ML-HSE06 gives Cu2Ta2O7 [P-1, triclinic] a clamped-ion dielectric permittivity ε(∞) of 4.23.

ML-HSE06 predicts that BaRa7Sr8Mg8S24 [C2/c, monoclinic] has a clamped-ion dielectric permittivity ε(∞) of 4.24.

ML-PBE0 predicts that In2Ge2O7 [C2/m, monoclinic] has a clamped-ion dielectric permittivity ε(∞) of 3.37.

ML-HSE06 predicts that FeVSiO6 [P4_2nm, tetragonal] has a clamped-ion dielectric permittivity ε(∞) of 6.42.

ML-r2SCANh predicts that La2WO6 [I41/acd] has a clamped-ion dielectric permittivity ε(∞) of 3.97.

ML-r²SCAN gives Ta2Ir2InSb [I-42d, tetragonal] a clamped-ion dielectric permittivity ε(∞) of 17.2.

ML-HSEsol gives MgSc2HfS6 [R3, rhombohedral] a clamped-ion dielectric permittivity ε(∞) of 6.67.

ML-r²SCAN gives Bi2ZnV2O9 [Cmc2_1, orthorhombic] a clamped-ion dielectric permittivity ε(∞) of 5.62.

ML-HSE06, on the structure from r2SCAN predicts that MnGeO4 [Cmmm, orthorhombic] has a clamped-ion dielectric permittivity ε(∞) of 5.70.

ML-HSE06 gives Mg2Ca3Te5 [I-4m2] a clamped-ion dielectric permittivity ε(∞) of 5.49.

ML-r²SCAN predicts that Mg2SnTa2O8 [C2/c, monoclinic] has a high-frequency dielectric constant ε∞ (r2SCAN) of 4.46.

ML-HSE06 gives Li4BaCu3F12 [P2_1, monoclinic] a clamped-ion dielectric permittivity ε(∞) of 2.27.

ML-HSE06 predicts that HoBi2O4Br [P4/mmm] has a clamped-ion dielectric permittivity ε(∞) of 5.12.

ML-r2SCAN+rVV10 and HSE06 predicts that MgGa2TeSe3 [P1, triclinic] has a clamped-ion dielectric permittivity ε(∞) of 6.27.

ML-HSE06 predicts that K2Ca3H8 [C2/m, monoclinic] has a clamped-ion dielectric permittivity ε(∞) of 2.89.

ML-HSE06 gives Li2PdO3 [C2/m, monoclinic] a clamped-ion dielectric permittivity ε(∞) of 5.50.